Crystal, Symmetry, Theory, Surface energy γ [J/m2]
InSn₂I₅ (101) surface, I4/mcm, ML-r²SCAN+rVV10, 0.20
Hf₅Al₄ (0001) surface, P6₃/mcm, ML-DFT (r2SCAN), 2.00